| formula | space group | system | functional | remark | result |
|---|---|---|---|---|---|
| TbIn3F6 | R3 | - | ML-r²SCAN+U | 4f levels left out | predicted band gap 2.64 eV |
| amorphous Si64Y18Mg18 oxynitride with 36% N | - | - | ML-HSE06 | a learned potential made the glass | predicted gap with tail states 4.45 eV |
| Sc6VO4(PO4)5 | Amm2, orthorhombic | - | ML-r2SCAN | - | electronic permittivity by r2SCAN 3.37 |
| (100)-oriented Hf2Y2Si3 surface | C2/m, monoclinic | - | ML-r2SCAN | - | work function 4.21 eV |
| Fm-3m BaSe(100) on P63/mmc InGaO3(10-12) | - | - | ML-r²SCAN+rVV10 with HSE06 band edges | - | valence offset (film less substrate) 2.57 eV |
| (11-1)-oriented K3BS3 surface | C2/c, monoclinic | from the bulk band edges | ML-HSE06 | - | ionization potential 4.50 eV |
| CdSe (10-10) with a NbB2 overlayer | - | - | ML-r2SCAN | - | interface energy 0.99 J/m² |
| (100)-oriented Th3Mn8Cu6Si4B8Ir4 surface | C2/m, monoclinic | - | ML-r2SCAN | - | work function 4.05 eV |